Read every value below as a machine-learned estimate of what the stated method would give, not as a calculation or measurement. Some random noise has been added.

If you need the attachment energy (one extra neutral interstitial joining a neutral cluster, positive if bound) for an extra Ta atom between lattice sites added to the vacancy-centred InV cluster in Si, ML-predicted HSE06 gives 2.4 eV.
For an extra B atom between lattice sites held at a complex of one vacancy and three Si on adjoining lattice sites in germanium, ML-predicted HSE06 gives the attachment energy (one extra neutral interstitial joining a neutral cluster, positive if bound) as 5.9 eV.
For reference, the ML-predicted HSE06 interstitial trapping energy for Pt at an interstitial site held at a cluster of one S substituted next to a vacancy in germanium (remark: all defects neutral) is 3.12 eV.
The ML-predicted HSE06 number for the neutral binding energy (referenced to the two isolated neutral defects, positive if pairing is favoured) of Zn occupying one Si site and substitutional Ba side by side in Si is 1.5 eV.
For reference, the ML-predicted HSE06 binding energy (neutral pair relative to its separate neutral parts, positive if bound) for substitutional Br on the Ge site immediately neighbouring a single Cd atom replacing Ge in SiGe (F-43m) is 1.60 eV.
Density functional theory with ML-predicted HSE06 puts the neutral complex binding energy for Pd occupying one Si site immediately neighbouring vanadium on the Si sublattice in SiGe at 1.4 eV.
Applied to an interstitial Ta atom paired with a single Sn atom replacing Si at nearest-neighbour distance in SiGe, ML-predicted HSE06 gives the pair binding energy (energy of the isolated neutral defects minus that of the neutral pair) as about 0.0 eV.
For Be on the Si sublattice as a nearest neighbour of Sn at a site normally held by Si in SiGe, ordered as zinc blende (the real alloy is random), the binding energy (separated minus paired, all defects neutral) at the ML-predicted HSE06 level of theory is 0.3 eV.
In the case of a defect pair in Ge with a substitutional Sb atom next to the Cu interstitial, the pairing energy (isolated neutral defects minus neutral pair, positive if bound) from ML-predicted HSE06 is 0.2 eV.
